ML estimates for known or invented materials (not first-principles results).

[ML-r2SCAN+rVV10 with HSE06 band edges] P-3m1 Ag2F(10-10) on Pnma ScAlO3(100) (remark: this method failed a lab check): n-SBH = 3.92 eV
[ML-r2SCAN+rVV10 with HSE06 band edges] film of Co(110) (Fm-3m) on TiO2(110) (P42/mnm) (remark: this method failed a lab check): n-SBH = 0.48 eV
[ML-r2SCAN+rVV10 with HSE06 band edges] film of Ta2AlC(0001) (P63/mmc) on Ga2O3(0001) (R-3c) (remark: this method failed a lab check): n-SBH = 0.38 eV
[ML-r2SCAN+rVV10 with HSE06 band edges] film of ScNi2(100) (Fd-3m) on Lu2WO6(100) (P2/c) (remark: this method failed a lab check): n-SBH = 0.42 eV
[ML-r2SCAN+rVV10 with HSE06 band edges] film of BaPd(010) (Cmcm) on ZnS(110) (F-43m) (remark: this method failed a lab check): n-SBH = 1.01 eV
[ML-r2SCAN+rVV10 with HSE06 band edges] P21/m TaSe3(001) on Pnma Nd2S3(101) (remark: this method failed a lab check; 4f levels left out): n-SBH = 0.72 eV
[ML-r2SCAN+rVV10 with HSE06 band edges] film of MoB2(10-14) (R-3m) on CaO(100) (Fm-3m) (remark: this method failed a lab check): n-SBH = 2.35 eV
[ML-r2SCAN+rVV10 with HSE06 band edges] film of La2BiO2(101) (I4/mmm) on InP(110) (F-43m) (remark: this method failed a lab check): n-SBH = 0.37 eV